Estimated by a model fitted to DFT

SnO2 [P42/mnm], Fe_i migration, rutile, triply positive | ML-predicted HSE06 | migration barrier: 0.57 eV
Al2O3 [R-3c], Sr_i migration, corundum, doubly positive | ML-r2SCAN | migration barrier: 3.03 eV
ZrO2 [P21/c], Cr_i migration, monoclinic, doubly positive | ML-estimated r2SCAN | migration barrier: 2.72 eV
ZnS [F-43m], Ta_i migration, zinc-blende, singly positive | surrogate r2SCAN | migration barrier: 1.2 eV
GaP [F-43m], F migration by the vacancy mechanism, zinc-blende, on P's site, paired with a vacancy of P, charge +3 | ML-predicted r2SCAN | migration barrier: 2.61 eV
Cu2O [Pn-3m], Ca_i migration, cuprite, doubly positive | estimated HSE06 | migration barrier: 0.34 eV
Si [Fd-3m], Hf migration by the vacancy mechanism, diamond-cubic, on Si's site, paired with a vacancy of Si, charge -2 | estimated r2SCAN | migration barrier: 2.26 eV
ZnTe [F-43m], W_i migration, zinc-blende, triply positive | ML-r2SCAN | migration barrier: 1.46 eV
AlN [P63mc], diffusion of aluminum-site iron via aluminum vacancies, wurtzite, net charge -4 | ML-estimated r2SCAN | migration barrier: 2.26 eV
C [Fd-3m], Fe_i migration, diamond-cubic, net charge 0 | ML-r2SCAN | migration barrier: 1.97 eV
CdTe [F-43m], Zr_i migration, zinc-blende, doubly positive | surrogate HSE06 | migration barrier: 1.34 eV
Ge [Fd-3m], Au_i migration, diamond-cubic, singly positive | estimated r2SCAN | migration barrier: 0.19 eV
ordered Hf0.5Zr0.5O2 [Pc], Cr_i migration, ordered ferroelectric, triply positive | ML-predicted HSE06 | migration barrier: 2.67 eV
Cu [Fm-3m], diffusion of copper-site lutetium via copper vacancies, fcc | ML-estimated r2SCAN | migration barrier: 0.95 eV
La2O3 [P-3m1], Cl_i migration, hexagonal, singly positive | surrogate r2SCAN | migration barrier: 1.13 eV
SiC [F-43m], N migration by the vacancy mechanism, 3C, on Si's site, paired with a vacancy of Si, charge +2 | ML-r2SCAN | migration barrier: 7.02 eV
NiSi2 [Fm-3m], diffusion of silicon-site antimony via silicon vacancies, fluorite-type | ML-estimated r2SCAN | migration barrier: 1.72 eV
ZnSe [F-43m], Ru_i migration, zinc-blende, doubly positive | ML-r2SCAN | migration barrier: 1 eV
SnO [P4/nmm], Mo_i migration, tetragonal, triply positive | ML-HSE06 | migration barrier: 1.15 eV
Ir [Fm-3m], B_i migration, fcc | surrogate r2SCAN | migration barrier: 1.31 eV
GeO2 [P42/mnm], S migration by the interstitial mechanism, rutile, charge 0 | ML-predicted r2SCAN | migration barrier: 0.8 eV
In2O3 [Ia-3], diffusion of indium-site niobium via indium vacancies, bixbyite, singly negative | ML-predicted r2SCAN | migration barrier: 3.11 eV
HfO2 [P21/c], interstitial vanadium diffusion, monoclinic, doubly positive | ML-r2SCAN | migration barrier: 2.93 eV